Predictions of a model fitted to DFT for real and hypothetical materials

Yb$_{3}$CeS$_{6}$ (P2$_{1}$/m), neutral sulfur vacancy, S-rich chemical potentials by ML-r2SCAN+rVV10 -> formation energy 1.14 eV
MoW$_{3}$Se$_{8}$ (P$\bar{6}$m2), neutral molybdenum vacancy, Mo-rich chemical potentials by ML-r2SCAN+rVV10 -> formation energy 6.05 eV
Ni$_{2}$Ba$_{3}$O$_{5}$ (Immm), neutral oxygen vacancy, O-rich chemical potentials by ML-r²SCAN -> formation energy 2.89 eV
TaSrO$_{3}$ (Pnma), neutral oxygen vacancy, O-rich chemical potentials by ML-r²SCAN -> formation energy 6.35 eV
SnPb (Immm), neutral lead vacancy, Pb-rich chemical potentials by ML-r²SCAN -> formation energy 0.73 eV
BiRb$_{2}$TlI$_{2}$ (P$\bar{3}$m1), neutral iodine vacancy, I-rich chemical potentials by ML-r2SCAN+rVV10 -> formation energy 3.14 eV
Ag$_{2}$Ni$_{4}$Ca (I4/mcm), neutral calcium vacancy, Ca-rich chemical potentials by ML-r²SCAN -> formation energy 3.43 eV
YTl$_{3}$O$_{3}$ (R$\bar{3}$), neutral oxygen vacancy, O-rich chemical potentials by ML-r²SCAN -> formation energy 4.11 eV
HfSbS (C2/m), neutral sulfur vacancy, S-rich chemical potentials by ML-r2SCAN+rVV10 -> formation energy 4.11 eV
Zr$_{2}$HfSrN$_{4}$ (P$\bar{1}$), neutral nitrogen vacancy, N-rich chemical potentials by ML-r²SCAN -> formation energy 3.94 eV
Mn4Pd9Al3 (Pm-3m), neutral Pd vacancy, Pd-rich by ML-r²SCAN -> formation energy 1.57 eV
lanthanum gallate (LaGaO$_{3}$) (P31m), neutral oxygen vacancy, O-rich chemical potentials by ML-r²SCAN -> formation energy 4.97 eV
PbMn$_{4}$Ge (P4/nmm), neutral germanium vacancy, Ge-rich chemical potentials by ML-r²SCAN -> formation energy 1.94 eV
Sc$_{3}$Ge (P4$_{2}$/n), neutral germanium vacancy, Ge-rich chemical potentials by ML-r²SCAN -> formation energy 3.86 eV
Zn$_{2}$CoMn (R$\bar{3}$m), neutral manganese vacancy, Mn-rich chemical potentials by ML-r²SCAN -> formation energy 0.95 eV
Ti3Ni12Zn (P4/mmm), neutral Zn vacancy, Zn-rich by ML-r²SCAN -> formation energy 2.44 eV